Surrogate-model predictions

According to ML-r2SCAN+rVV10, D03 LaMg3 (110) on monoclinic Ga2Se3 (010) (remark: this method failed a lab check: work of separation) has a work of separation of 1.7 J/m². At the ML-r2SCAN+rVV10 level, cubic Th3P4 (110) on cubic GeTe (100) shows a work of separation of 1.02 J/m². According to ML-r2SCAN+rVV10, cubic Li2Se (110) on pyrochlore Lu2Sn2O7 (110) has a work of separation of 0.75 J/m². According to ML-r2SCAN+rVV10, cubic AcH2 (110) on rhombohedral NaInSe2 (10-14) (remark: this method failed a lab check: work of separation) has a work of separation of 1.4 J/m². At the ML-r2SCAN+rVV10 level, P-3m1 Ni2In3(0001) on Pm-3m Ni3Ge(111) shows a work of separation of 2.45 J/m². At the ML-r2SCAN+rVV10 level, cubic Mo3Ga (100) on cubic MgTe2 (100) (remark: this method failed a lab check: work of separation) shows a work of separation of 2.52 J/m². At the ML-r2SCAN+rVV10 level, zinc-blende ZnTe (111)A on cubic SnTe (111) shows a work of separation of 0.49 J/m². At the ML-r2SCAN+rVV10 level, orthorhombic CoGe2 (201) on α-Ti3AlC2 (0001) shows a work of separation of 4.46 J/m². According to ML-r2SCAN+rVV10, hexagonal Ni3N (10-11) on chalcopyrite MgGeP2 (001) (remark: this method failed a lab check: work of separation) has a work of separation of 3.46 J/m². At the ML-r2SCAN+rVV10 level, hexagonal Mg (0001) on tetragonal TiSb2 (112) shows a work of separation of 1.44 J/m². According to ML-r2SCAN+rVV10, the rock salt-structured TaN (110)–Ca (111) interface (remark: this method has passed no lab check, and failed one on pairs that react) has a work of separation of 3.06 J/m². According to ML-r2SCAN+rVV10, orthorhombic SrZnO2 (100) on antifluorite Li2O (111) has a work of separation of 0.86 J/m². According to ML-r2SCAN+rVV10, I4/m Nb5Te4(100) on P4/mbm Hf3Ge2(110) has a work of separation of 2.44 J/m². According to ML-r2SCAN+rVV10, L12 ScRh3 (110) on tetragonal AlGaAs2 (100) [zincblende (110)] (remark: this method failed a lab check: work of separation) has a work of separation of 3.42 J/m². At the ML-r2SCAN+rVV10 level, tetragonal Y2BiO2 (001) on skutterudite IrAs3 (100) (remark: this method failed a lab check: work of separation) shows a work of separation of 2.63 J/m². According to ML-r2SCAN+rVV10, rocksaline MgMoN2 (10-12) on tetragonal AlInP2 (100) [zincblende (110)] has a work of separation of 1.68 J/m².